Estimated by a model fitted to DFT

* CdTe (cadmium telluride), Pd diffusing interstitially, charge state +1: ML-predicted DFT-r2SCAN migration barrier 0.28 eV
* monoclinic zirconia, pair made of interstitial K and a C substitutional on O: ML-DFT-HSE06 (remark: shallow levels aren't counted) transition level above valence band (+3/+1) 2.74 eV
* CuAu-type In0.5Ga0.5As, pair made of a Li substitutional on Ga and a Li substitutional on Ga, ordered alloy: ML-predicted DFT-HSE06 (remark: shallow levels aren't counted) transition level above valence band (-1/-2) 0.34 eV
* MgO (magnesium oxide), pair made of interstitial K and a Sn substitutional on Mg: surrogate DFT-HSE06 binding energy (positive if they attract) (between neutral defects) 0.82 eV
* SiC (silicon carbide) (P63mc), migration of the K_C–V_C pair, 4H, charge state -1: surrogate DFT-r2SCAN migration barrier 4.47 eV
* HfSiO4 (hafnium silicate) (I41/amd), pair made of an Y substitutional on Si and a Mo substitutional on Si: ML-predicted DFT-HSE06 binding energy (positive if they attract) (Mo_Si(-2) + Y_Si(-1) → Mo_Si–Y_Si(-3)) -0.36 eV
* beta-Si3N4 (P63/m), Mg on Si's site next to interstitial K: estimated DFT-HSE06 binding energy (positive if they attract) (Mg_Si(0) + K_i(+1) → Mg_Si–K_i(+1)) 0.84 eV
* alpha-quartz silica (P3221), pair made of interstitial F and interstitial Cu: ML-predicted DFT-HSE06 binding energy (positive if they attract) (between neutral defects) 5.87 eV
* zinc-blende GaP (F-43m), As on Ga's site next to C on P's site: surrogate DFT-HSE06 binding energy (positive if they attract) (Fermi level at the conduction band's bottom) 0.22 eV
* zinc-blende GaAs (F-43m), P on Ga's site next to interstitial H: ML-predicted DFT-HSE06 binding energy (positive if they attract) (P_Ga(0) + H_i(-1) → P_Ga–H_i(-1)) 0.96 eV
* HfO2 (Pca21), As on O's site next to Te on O's site: ML-predicted DFT-HSE06 binding energy (positive if they attract) (As_O(-1) + Te_O(-2) → As_O–Te_O(-3)) 0.53 eV
* zincblende Si0.5Ge0.5, pair made of interstitial K and interstitial H, ordered alloy: surrogate DFT-HSE06 binding energy (positive if they attract) (between neutral defects) 1.61 eV
* ordered Hf0.5Zr0.5O2 (Pc), pair made of interstitial Na and interstitial H, ordered alloy: surrogate DFT-HSE06 binding energy (positive if they attract) (H_i(-1) + Na_i(+1) → H_i–Na_i(0)) 0.41 eV
* Pt (Fm-3m), N migration by the vacancy mechanism, fcc, on Pt's site, paired with a vacancy of Pt: surrogate DFT-r2SCAN migration barrier 0.77 eV
* ZnO (zinc oxide), pair made of a Sn substitutional on Zn and a Ge substitutional on Zn: ML-predicted DFT-HSE06 binding energy (positive if they attract) (Fermi level at the valence band's top) -1.65 eV
* 2H-tungsten diselenide, pair made of a P substitutional on Se and a La substitutional on W: surrogate DFT-HSE06 binding energy (positive if they attract) (La_W(0) + P_Se(-1) → La_W–P_Se(-1)) 0.32 eV